Machine-learning estimates, not calculations

At the surrogate HSE06 level, the lithium-platinum pair (Li_{i}–Pt_{Ge}) in diamond-cubic Ge (Fd-3m) shows a binding energy (positive if they attract) (Pt_Ge(0) + Li_i(+1) → Pt_Ge–Li_i(+1)) of 0.3 eV.
According to estimated HSE06, As on N's site next to interstitial Ni in wurtzite AlN (P63mc) (remark: shallow levels aren't counted) has a transition level above valence band (0/-1) of 5.4 eV.
According to surrogate HSE06, the titanium-titanium pair (Ti_{Ge}–Ti_{Ge}) in α-quartz GeO2 has a binding energy (positive if they attract) (Fermi level at mid-gap) of 0.04 eV.
At the ML-HSE06 level, the strontium-copper pair (Sr_{Hf}–Cu_{Hf}) in HfO2 (Pca2_1) shows a binding energy (positive if they attract) (Cu_Hf(-3) + Sr_Hf(-2) → Cu_Hf–Sr_Hf(-5)) of -0.53 eV.
According to estimated HSE06, Ba on Ga's site next to interstitial Co in CuAu-I ordered InGaAs2 (P-4m2) (an ordered alloy) has a binding energy (positive if they attract) (between neutral defects) of 0.91 eV.
At the ML-predicted HSE06 level, interstitial gallium (Ga_{i}) diffusion in α-quartz SiO2 (P3_221) (q=+1) shows a migration barrier of 0.28 eV.
According to estimated r2SCAN, interstitial cobalt (Co_{i}) diffusion in rutile TiO2 (P4_2/mnm) (q=0) has a migration barrier of 0.46 eV.
According to surrogate HSE06, the magnesium-lithium pair (Mg_{Si}–Li_{Si}) in beta-Si3N4 has a binding energy (positive if they attract) (Li_Si(+1) + Mg_Si(0) → Li_Si–Mg_Si(+1)) of 1.88 eV.
According to estimated HSE06, the manganese-lithium pair (Mn_{Ga}–Li_{Ga}) in InGaZnO4 (P2/m) (chemically ordered alloy) has a binding energy (positive if they attract) (between neutral defects) of 1.47 eV.
According to estimated HSE06, the scandium-copper pair (Sc_{Zn}–Cu_{Zn}) in B4 ZnO has a binding energy (positive if they attract) (Fermi level at the conduction band's bottom) of 0.4 eV.
At the ML-predicted HSE06 level, the tungsten-antimony pair (W_{Hf}–Sb_{Zr}) in HfZrO4 (Pc) (chemically ordered alloy) shows a binding energy (positive if they attract) (Fermi level at mid-gap) of 0.01 eV.
According to ML-predicted HSE06, the nickel-sodium pair (Ni_{i}–Na_{i}) in diamond (C) has a binding energy (positive if they attract) (Na_i(+1) + Ni_i(+1) → Na_i–Ni_i(+2)) of -0.88 eV.
At the surrogate HSE06 level, Mn on Sn's site next to Mn on Sn's site in rutile SnO2 (P42/mnm) (remark: shallow levels aren't counted) shows a transition level above valence band (+2/+1) of 0.61 eV.
At the estimated r2SCAN level, oxygen-vacancy-assisted migration of oxygen-site sulfur in garnet Y3Al5O12 (Ia-3d) (q=+2) shows a migration barrier of 1.9 eV.
At the estimated r2SCAN level, carbon-vacancy-assisted migration of carbon-site sulfur in 3C-SiC (F-43m) (q=+2) shows a migration barrier of 5 eV.
According to ML-estimated HSE06, F on O's site next to P on O's site in α-Al2O3 (R-3c) (remark: shallow levels aren't counted) has a transition level above valence band (+6/+5) of 0.44 eV.